# Machine-learning estimates for known or invented materials

We ran ML-r²SCAN+D3 on amorphous GeSiSe (atomic ratio Ge:Si:Se = 11:16:73) (remark: a learned potential made the glass) and found that its formation energy E_f is -0.24 eV atom⁻¹. When amorphous GeSiSbTeSe (atomic ratio Ge:Si:Sb:Te:Se = 28:21:13:16:22) is calculated with ML-r²SCAN+D3 (remark: a learned potential made the glass), the formation energy E_f is -0.01 eV atom⁻¹. When amorphous Si–Ta–Mg–O (14.3 at.% Si, 12.7 at.% Ta, 6.3 at.% Mg and 66.7 at.% O) is calculated with ML-r2SCAN (remark: a learned potential made the glass), the formation energy E_f is -2.94 eV atom⁻¹. We ran ML-r²SCAN+D3 on amorphous GeSeS (atomic ratio Ge:Se:S = 29:48:23) (remark: a learned potential made the glass) and found that its formation energy E_f is -0.19 eV atom⁻¹.